Surrogate-model predictions

Within ML-estimated HSE06, the Se–Al complex (SeC–AlSi) in 4H-carborundum is found to have a binding energy (positive if they attract) (Fermi level at the valence band's top) of 1.21 eV.
Within surrogate HSE06, the C–Li complex (C$_{i}$–Li$_{Hf}$) in monoclinic hafnium(IV) oxide (space group No. 14) is found to have a binding energy (positive if they attract) (Li_Hf(-3) + C_i(-2) → Li_Hf–C_i(-5)) of -0.75 eV.
The Na–F complex (Na$_{i}$–F$_{O}$) in quartz (silicon(IV) oxide) (space group No. 154) was studied in estimated HSE06 (remark: shallow levels aren't counted), where its transition level above valence band (0/-2) equals 7.59 eV.
Hf on Al's site next to interstitial Cu in α-Al2O3 (space group R-3c) was studied in estimated HSE06, where its binding energy (positive if they attract) (Hf_Al(-1) + Cu_i(-1) → Hf_Al–Cu_i(-2)) equals 1.55 eV.